Surrogate-model predictions

Task: estimate the ML-r2SCAN+rVV10 result for Ge(100) on a Pr2O2S(0001) substrate.
Answer: W_sep 0.8 J/m²

Task: estimate the ML-r2SCAN+rVV10 result for V6Si5(010) on a KI(100) substrate (remark: this method failed a lab check: work of separation).
Answer: W_sep 0.5 J/m²

Task: estimate the ML-r2SCAN+rVV10 result for Cu(111) on a SrF2(111) substrate (remark: this method failed a lab check: work of separation).
Answer: W_sep 0.4 J/m²

Task: estimate the ML-r2SCAN+rVV10 result for CsO(010) on a LiH(100) substrate.
Answer: W_sep 0.3 J/m²

Q: What does ML-r2SCAN+rVV10 give for Pt(110) on a Nb3Au(110) substrate?
A: The W_sep is 5.9 J/m².

Q: What does ML-r2SCAN+rVV10 give for Cu(001) deposited on ZrO2(110) (polar orthorhombic hafnia structure) (remark: this method failed a lab check: a work of adhesion's change between two substrates)?
A: The W_sep is 1.5 J/m².

Task: estimate the ML-r2SCAN+rVV10 result for ScAl3(110) on a TiAl(101) substrate.
Answer: W_sep 2.6 J/m²

Q: What does ML-r2SCAN+rVV10 give for Cmcm CaTi2O4(010) on P63/mmc WB2(0001)?
A: The W_sep is 3.5 J/m².

Q: What does ML-r2SCAN+rVV10 give for ZrGe(001) on a TiB2(0001) substrate?
A: The W_sep is 4 J/m².

Task: estimate the ML-r2SCAN+rVV10 result for SrF2(111) on a ZnSnP2(110) substrate.
Answer: W_sep 0.3 J/m²

Q: What does ML-r2SCAN+rVV10 give for Pnma LaInO3(001) on Imma MgB7(010)?
A: The W_sep is 2.9 J/m².

Q: What does ML-r2SCAN+rVV10 give for FeAl6(001) on a LiO(10-10) substrate (remark: this method failed a lab check: work of separation)?
A: The W_sep is 4.2 J/m².

Q: What does ML-r2SCAN+rVV10 give for Ti5Te4(100) on a TlInS2(0001) substrate (remark: this method failed a lab check: work of separation)?
A: The W_sep is 0.5 J/m².

Q: What does ML-r2SCAN+rVV10 give for MnIr(110) on a CaCN2(01-12) substrate (remark: this method failed a lab check: work of separation)?
A: The W_sep is 1.1 J/m².

Task: estimate the ML-r2SCAN+rVV10 result for Nb(110) on WSi2(110) (molybdenum disilicide structure) (remark: this method has passed no lab check, and failed one on pairs that react).
Answer: W_sep 4.7 J/m²

Q: What does ML-r2SCAN+rVV10 give for LaRh(010) on a cubic C(100) substrate (remark: this method failed a lab check: work of separation)?
A: The W_sep is 3.5 J/m².

Q: What does ML-r2SCAN+rVV10 give for LiO(11-20) on a Sc2S3(001) substrate?
A: The W_sep is 1.3 J/m².

Task: estimate the ML-r2SCAN+rVV10 result for Au(001) on MgF2(101) (rutile structure) (remark: this method failed a lab check: a work of adhesion's change between two substrates).
Answer: W_sep 0.5 J/m²

Q: What does ML-r2SCAN+rVV10 give for ScS(100) on a CaP(10-10) substrate (remark: this method failed a lab check: work of separation)?
A: The W_sep is 1.1 J/m².

Task: estimate the ML-r2SCAN+rVV10 result for HfSi2(021) on a cubic GeTe(111) substrate (remark: this method failed a lab check: work of separation).
Answer: W_sep 0.9 J/m²

Task: estimate the ML-r2SCAN+rVV10 result for BaPd(010) on a LiNbO3(11-20) substrate (remark: this method failed a lab check: work of separation).
Answer: W_sep 1.2 J/m²

Q: What does ML-r2SCAN+rVV10 give for I41md TaP(103) on R-3m RbNdS2(10-11) (remark: this method failed a lab check: work of separation)?
A: The W_sep is 0.4 J/m².

Q: What does ML-r2SCAN+rVV10 give for LaGa2(10-11) on an AgInSe2(110) substrate (remark: this method failed a lab check: work of separation)?
A: The W_sep is 1.3 J/m².

Q: What does ML-r2SCAN+rVV10 give for CuSe2(010) on a MgNb2O6(100) substrate (remark: this method failed a lab check: work of separation)?
A: The W_sep is 0.5 J/m².

Task: estimate the ML-r2SCAN+rVV10 result for Ni(111) on a SrBi2O4(100) substrate (remark: this method failed a lab check: work of separation).
Answer: W_sep 0.9 J/m²

Q: What does ML-r2SCAN+rVV10 give for Li2S(111) on a Ba2ZnBi2(110) substrate?
A: The W_sep is 0.5 J/m².

Task: estimate the ML-r2SCAN+rVV10 result for In(110) on a Ta(110) substrate.
Answer: W_sep 2.7 J/m²

Q: What does ML-r2SCAN+rVV10 give for LiTl(100) on a Ti3Se4(10-10) substrate?
A: The W_sep is 1.3 J/m².

Q: What does ML-r2SCAN+rVV10 give for Nb5B6(010) on a ZnO(10-10) substrate (remark: this method failed a lab check: work of separation)?
A: The W_sep is 2.6 J/m².

Q: What does ML-r2SCAN+rVV10 give for Nb4AlC3(0001) on a Ba3Nb2O8(01-12) substrate (remark: this method failed a lab check: work of separation)?
A: The W_sep is 1.2 J/m².

Q: What does ML-r2SCAN+rVV10 give for Sc3InN(100) on a ScGe(111) substrate?
A: The W_sep is 2.4 J/m².

Task: estimate the ML-r2SCAN+rVV10 result for ZrRh3(100) on a LaZn(110) substrate.
Answer: W_sep 3.9 J/m²